CsLaSe₂ [#166] by ML-HSE06 => estimated minimum vertical gap between the valence and conduction bands 3.2 eV
Nd₆Mg₂₃N [#225] by ML-r2SCAN => ε″ (interband, 0.5 eV) 102